compound  space group  method  phonon-limited resistivity at 300 K [μΩ cm]
ZnCoSc3  Fmmm  ML-r2SCAN meta-GGA  91
VZrScB6  P-6m2  ML-r2SCAN meta-GGA  11.3
Ti4PN2S  P-6m2  ML-DFT (PBEsol)  25.8
Pd6Nb5Ti4Li5  P4mm  ML-r2SCAN meta-GGA  33.5
FeScN2  P4/mmm  ML-r2SCAN meta-GGA  35.0
HfSi3  Pmna  ML-r2SCAN meta-GGA  19.2
La31Ti  I4/mmm  ML-r2SCAN meta-GGA  150
Ru3Ta  I4/mmm  ML-PBEsol with spin–orbit coupling  20.6
Ni4LaCaGe4  P4/mmm  ML-DFT (PBEsol)  30.5
ZnNiMg  Imma  ML-r2SCAN meta-GGA  8.7
In2CuRh2MnTi2  P-4m2  ML-r2SCAN meta-GGA  38.5
AlTiCa2B8  P6/mmm  ML-DFT (PBEsol)  11.8